Surrogate-model predictions

F-43m BAs(111)B on F-43m BeS(111)B
functional: estimated r²SCAN+rVV10
work of separation: 1.66 J/m²

ThN (100) on top of Sr<sub>2</sub>Ge (001)
functional: estimated r²SCAN+rVV10
remark: this method failed a lab check: work of separation
work of separation: 0.85 J/m²

Pm-3m TiTc(110) on I4/mmm Ca4P2O(101)
functional: estimated r²SCAN+rVV10
remark: this method failed a lab check: work of separation
work of separation: 1.88 J/m²

Al<sub>4</sub>C<sub>3</sub> (0001) on top of trigonal La<sub>2</sub>O<sub>3</sub> (01-11)
functional: estimated r²SCAN+rVV10
work of separation: 0.88 J/m²

Ta (110)/HfSi (111)
functional: estimated r²SCAN+rVV10
remark: this method has passed no lab check, and failed one on pairs that react
work of separation: 3.74 J/m²

LiPd (10-10) on top of MoB<sub>2</sub> (10-14)
functional: estimated r²SCAN+rVV10
work of separation: 3.12 J/m²

R-3m As(0001) on Pnma SrH2(001)
functional: estimated r²SCAN+rVV10
remark: this method failed a lab check: work of separation
work of separation: 0.53 J/m²

HfMo<sub>2</sub> (110) on top of SnSb<sub>2</sub>Te<sub>4</sub> (0001)
functional: estimated r²SCAN+rVV10
remark: this method failed a lab check: work of separation
work of separation: 2.73 J/m²

ZrN (100) on top of KO (010)
functional: estimated r²SCAN+rVV10
remark: this method failed a lab check: work of separation
work of separation: 0.89 J/m²

V<sub>2</sub>AlC (0001) on top of Nd (0001)
functional: estimated r²SCAN+rVV10
work of separation: 3.24 J/m²

BaMoO<sub>4</sub> (101) on top of Mg<sub>3</sub>Sb<sub>2</sub> (10-11)
functional: estimated r²SCAN+rVV10
work of separation: 0.55 J/m²

TbZn (110) on top of HfB<sub>12</sub> (110)
functional: estimated r²SCAN+rVV10
work of separation: 3.74 J/m²

Ir (001)/Nb<sub>2</sub>O<sub>5</sub> (111)
functional: estimated r²SCAN+rVV10
remark: this method failed a lab check: a work of adhesion's change between two substrates
work of separation: 1.47 J/m²

P63/mmc Zr(10-10) on Pm-3m TbMg(111)
functional: estimated r²SCAN+rVV10
work of separation: 2.39 J/m²

Na (110) on top of Hf<sub>3</sub>Ge<sub>2</sub> (100)
functional: estimated r²SCAN+rVV10
work of separation: 1.05 J/m²

Pt (001)/NiGe (210)
functional: estimated r²SCAN+rVV10
remark: this method has passed no lab check, and failed one on pairs that react
work of separation: 3.63 J/m²